Task: estimate the ML-r2SCAN+U result for Rh(SeO4)F (space group P-1) (remark: without LO-TO splitting).
Answer: highest zone-center phonon frequency 886 cm-1

Q: What does ML-r2SCAN with HSE06 band edges give for europium on the calcium site in CaAl4O7 (space group C2/c) (remark: further charges may be stable)?
A: The transition level above valence band (+1/0) is 3.25 eV.

Task: estimate the ML-r2SCAN result for Ba3Tc on amorphous ZrO2 (remark: a learned potential made the glass).
Answer: unrelaxed work of separation 2.86 J/m²

Task: estimate the ML-r2SCAN+rVV10 with HSE06 band edges result for cubic NaCl(100) covered by cubic Mo(110) (remark: this method failed a lab check).
Answer: electron barrier 1.86 eV

Task: estimate the ML-r2SCAN result for MnRuIn (space group R-3m).
Answer: shear modulus 54 GPa

Task: estimate the ML-r2SCAN result for EuCoP (space group P63/mmc).
Answer: formation energy -0.90 eV/atom

Q: What does ML-r2SCAN+rVV10 with HSE06 band edges give for cubic Cu3TaSe4(100) covered by cubic Fe(110) (remark: this method failed a lab check)?
A: The electron barrier is 1.05 eV.

Q: What does ML-r2SCAN+rVV10 give for a-InSnZnAlOx (In:Sn:Zn:Al = 38:33:16:13) (remark: a learned potential made the glass)?
A: The formation energy is -1.92 eV/atom.

Q: What does ML-r2SCAN+rVV10 give for a-GaNbOx (Ga:Nb = 58:42) (remark: a learned potential made the glass)?
A: The Young's modulus is 82 GPa.

Q: What does ML-r2SCAN+rVV10 give for the (110) facet of BaAl2Te4 (space group P4/nbm)?
A: The surface energy is 0.43 J/m2.

Task: estimate the ML model of the study of adsorption in HSE06+D4 (starting from r2SCAN's structures) result for the (150) surface of Ti3PdAl2 (space group Cmmm).
Answer: adsorption energy of H by HSE06+D4 -1.18 eV

Task: estimate the ML-r2SCAN+rVV10 result for Ag2Cd7S8 (space group I-4m2).
Answer: shear modulus 13.8 GPa

Task: estimate the ML-r2SCAN on a learned potential's paths result for vacancy-mediated silver self-diffusion in BaCa2Ag4 (space group Immm) (path: the easiest).
Answer: migration barrier 0.57 eV

Task: estimate the ML-r2SCAN+rVV10 result for the (001) surface of SrMgI4 (space group I41/a).
Answer: surface energy 0.21 J/m2

Q: What does ML-r2SCAN give for BaLiAl2InF10 (space group Cmcm)?
A: The hole mass is 5.6 m_e.

Q: What does ML-HSE06+D3 give for MgBeTe2 (space group Pna21)?
A: The formation energy is -0.69 eV/atom.

Q: What does ML-RPBE give for the (10-12) facet of SnAs2O6 (space group P-31m)?
A: The adsorption energy of H by RPBE is -0.08 eV.

Q: What does ML-HSEsol give for NaGaSi2O6 (space group Pbcn)?
A: The static dielectric constant is 7.6.

Q: What does ML-r2SCAN and r2SCAN+rVV10 give for LiSrAs (space group P-62m)?
A: The electronic permittivity is 7.61.

Q: What does ML-r2SCAN+rVV10 give for the (01-1) facet of KNbH2Cl8 (space group P-1)?
A: The ionization energy is 7.78 eV.

Task: estimate the ML-r2SCAN result for Mg2AlZn8Ga (space group Cmcm).
Answer: predicted band gap 0.00 eV

Task: estimate the ML-r2SCAN result for a neutral iron vacancy defect in ScFe3Al4 (space group I4/mmm) (Fe-rich).
Answer: formation energy 0.80 eV

Q: What does ML-r2SCAN+rVV10 give for KGeNbO5 (space group P2_1)?
A: The bulk modulus is 67 GPa.

Task: estimate the ML-r2SCAN result for Ca–Co–Si amorphous alloy (65 at.% Ca, 20 at.% Co and 15 at.% Si) (remark: a learned potential made the glass; the modulus is about 15% above a fully relaxed glass's).
Answer: Young's modulus 27.9 GPa